Estimates, from a fitted model

Just to confirm, the room-temperature ML-estimated static dielectric constant of CaInBO4 is 8.1.

Just to confirm, the room-temperature ML-estimated static dielectric constant of the calcium neodymium manganese oxide CaNd2MnO6 is 15.2.

Just to confirm, the room-temperature ML-estimated static dielectric constant of TiNbBi3O9 is 105.

Just to confirm, the room-temperature ML-estimated static dielectric constant of LaRbTeSO7 is 10.6.

Just to confirm, the room-temperature ML-estimated static dielectric constant of Cu2LaSbO6 is 21.1.

Just to confirm, the room-temperature ML-estimated static dielectric constant of Ba3Nb3S12Y is 24.0.